Learned estimates of DFT results:

Q: What does ML-r2SCAN+rVV10 give for SnSi2S6 (C2/c)?
A: The electron density of states mass is 0.87 m_e.

Task: estimate the ML-r2SCAN+rVV10 result for C16H13N3 (P-1).
Answer: electron density of states mass 6.1 m_e

Task: estimate the ML-r2SCAN+rVV10 result for K2RbAlAs2 (Ibam).
Answer: electron density of states mass 0.194 m_e

Task: estimate the ML-r²SCAN result for Zr2WO4(PO4)2 (Pbcn).
Answer: electron density of states mass 5.6 m_e

Q: What does ML-r2SCAN+rVV10 give for HgClO2 (P21/c)?
A: The electron density of states mass is 1.67 m_e.

Q: What does ML-r2SCAN+rVV10 give for C20H13BrO2S (P-1)?
A: The electron density of states mass is 6.8 m_e.

Task: estimate the ML-r2SCAN+rVV10 result for C5H9NO2 (P212121).
Answer: electron density of states mass 7.5 m_e

Q: What does ML-r2SCAN+rVV10 give for Tl2BaBe2F8 (R-3m)?
A: The electron density of states mass is 1.73 m_e.